Q: What does ML-HSE06 with spin–orbit coupling give for the GaAs/GaAs0.25P0.75 interface on a (001) Al0.75Ga0.25P substrate (remark: this method failed a lab check)?
A: The valence band step from GaAs0.25P0.75 to GaAs is 0.52 eV.

Task: estimate the ML-HSE06 with spin–orbit coupling result for In0.1875Ga0.8125As0.25Sb0.75/GaAs on AlAs(110) (remark: this method failed a lab check).
Answer: valence band step from GaAs to In0.1875Ga0.8125As0.25Sb0.75 1.03 eV

Task: estimate the ML-HSE06 with spin–orbit coupling result for the AlAs0.125Sb0.875/In0.1875Al0.0625Ga0.75As0.375Sb0.625 interface on a (001) InAs substrate (remark: this method failed a lab check).
Answer: valence band step from In0.1875Al0.0625Ga0.75As0.375Sb0.625 to AlAs0.125Sb0.875 -0.34 eV

Task: estimate the ML-HSE06 with spin–orbit coupling result for the Al0.1875Ga0.8125As/In0.4375Al0.125Ga0.4375P interface on a (001) Si0.90625Sn0.09375 substrate (remark: this method failed a lab check).
Answer: valence band step from In0.4375Al0.125Ga0.4375P to Al0.1875Ga0.8125As 0.45 eV

Task: estimate the ML-HSE06 with spin–orbit coupling result for the In0.9375Ga0.0625As0.9375Sb0.0625/GaAs0.1875Sb0.8125 interface on a (001) GaSb substrate (remark: this method failed a lab check).
Answer: valence band step from GaAs0.1875Sb0.8125 to In0.9375Ga0.0625As0.9375Sb0.0625 -0.46 eV

Task: estimate the ML-HSE06 with spin–orbit coupling result for the Ge/Hg0.625Cd0.375S interface on a (001) Zn0.375Cd0.625Se substrate (remark: this method failed a lab check).
Answer: valence band step from Hg0.625Cd0.375S to Ge 1.31 eV

Task: estimate the ML-HSE06 with spin–orbit coupling result for the Zn0.75Mg0.25Se/In0.9375Al0.0625As interface on a (001) In0.875Al0.125P substrate (remark: this method failed a lab check).
Answer: valence band step from In0.9375Al0.0625As to Zn0.75Mg0.25Se -1.17 eV

Q: What does ML-HSE06 with spin–orbit coupling give for the In0.75Ga0.25As/In0.75Al0.25As0.5625P0.4375 interface on a (001) InP substrate (remark: this method failed a lab check)?
A: The valence band step from In0.75Al0.25As0.5625P0.4375 to In0.75Ga0.25As is 0.36 eV.